{"compound": "C₂₀H₁₂AuFO₂S", "space_group": "P1̄", "method": "ML-HSE06", "predicted energy gap [eV]": 3.1}
{"compound": "Y₄Ag₉Au₃S₁₂", "space_group": "Cc", "method": "ML-HSE06", "predicted energy gap [eV]": 2.2}
{"compound": "HfSiF₈", "space_group": "Cccm", "method": "ML-HSE06", "predicted energy gap [eV]": 8.8}
{"compound": "KRbPbS3", "space_group": "P-1", "method": "ML-G0W0 with spin-orbit coupling", "predicted energy gap [eV]": 3.0}
{"compound": "ruthenium(II) iodide", "space_group": "R3m", "method": "ML-HSE06", "predicted energy gap [eV]": 1.7}
{"compound": "Cs3PbC2Br3", "space_group": "Cm", "method": "ML-HSE06", "predicted energy gap [eV]": 2.8}
{"compound": "lutetium niobate", "space_group": "C2", "method": "ML-HSE06", "predicted energy gap [eV]": 5.1}
{"compound": "MgCoNiCu", "space_group": "F4̄3m", "method": "ML-HSE06", "predicted energy gap [eV]": 0.0}